ML-r²SCAN+SOC gives Rb$_2$KInSb$_2$ in Ibam a spin-splitting parameter α of the conduction band of 0.0000 eV Å.
ML-r2SCAN meta-GGA gives Lu$_2$Hf$_2$O$_5$Te$_2$ in I4/mmm an infrared intensity sum of 10920 km/mol.
ML-r2SCAN meta-GGA gives SnTi3S6 in P63/mcm a σ$_{abs}$/V for a small spherical nanoparticle in water at λ = 400–700 nm of 15.1 μm²/μm³.
ML-r²SCAN+rVV10 predicts that Hg$_5$Cd$_{12}$GeTe$_6$O$_{12}$ in P1 has a cohesive energy of 2.84 eV atom⁻¹.
ML-r2SCAN meta-GGA gives BaMg$_2$PdIn in P4/mmm an average acoustic velocity of 2.53 km/s.
ML-r2SCAN meta-GGA predicts that Mg$_2$Cr$_3$Bi$_{15}$S$_4$O$_{41}$ in P4/mbm has a transverse wave speed c$_T$ of 2.37 km/s.
ML-r2SCAN meta-GGA gives MgAg in Pm-3m a vibrational free energy F$_{vib}$ at T = 50 K of 26.1 meV/atom.
ML-r2SCAN meta-GGA gives La2Ru3Rh9As7 in P-6 a max. plasma freq. of 2.41 eV.